However they are worded, all statements below give machine-learned estimates of the named method's results, not calculations or measurements. Some random noise has been added.

For the pair binding strength (energy by which the neutral pair lies below its separate neutral constituents) for a defect pair in TiO2 (I41/amd) with an interstitial Ni atom next to the Co_i defect, the surrogate HSE06 value is 0.54 eV.
The relaxed work of separation (cost per unit area of detaching the film, with the impurity on the more favourable face) for Sb(0001) on Pd2Si(11-21) (Fe2P structure) with 9.4 F atoms per square nanometre between them (remark: this method has passed no lab check, and failed one on pairs that react), according to surrogate r2SCAN+rVV10, is 0.50 J/m².
Method: surrogate r2SCAN+rVV10; property: work of separation (relaxed, with the impurity staying on whichever surface gives the lower energy); structure: a layer of Ni(001) on a substrate of SrO-ended cubic perovskite-type SrTiO3(001) with Mg at a coverage of 1/4 ML sandwiched between them (remark: this method failed a lab check: a work of adhesion's change between two substrates); value: about 1.3 J/m².
The value we adopt for the surrogate r2SCAN+rVV10 relaxed work of separation (impurity left on the energetically preferred surface) of Ag(001) on Ga2O3(100) (β-gallia structure) with Ti at 0.78 monolayer coverage between them (remark: this method failed a lab check: a work of adhesion's change between two substrates) is 1.8 J/m².
The surrogate r2SCAN+rVV10 functional places the relaxed separation work (lower of the values for leaving the impurity on the film or on the substrate) for Y(0001) on TaN(10-11) (ε-TaN structure) with N at 0.58 monolayer coverage between them (remark: this method has passed no lab check, and failed one on pairs that react) at about 2.7 J/m2.
For reference, the surrogate HSE06 neutral complex binding energy for substitutional La immediately neighbouring substitutional Al on the Si site in Si (Fd-3m) is 1.3 eV.
The short answer is that the surrogate r2SCAN interfacial dopant segregation energy for an interstitial vanadium atom in the interfacial region of NbGe2/Ge(110) (remark: an idealized interface) is -2.3 eV.
This section concerns H at an interstitial site with N substituting for O as its nearest neighbour in Cu2O, whose defect-pair binding energy (all species neutral, positive for attraction) in surrogate HSE06 is about 2.1 eV.
System: a pair of adjacent defects in germanium comprising Fe at a site normally held by Ge and one Fe atom in an interstitial position; functional: surrogate HSE06; binding energy (drop in energy from two distant neutral defects to one neutral pair): about 1.7 eV.
What does surrogate HSE06 give for the defect-pair binding energy (all species neutral, positive for attraction) of a complex of the Nb-on-Zn substitution and interstitial Ti at nearest-neighbour separation in ZnSe? about 1.96 eV.
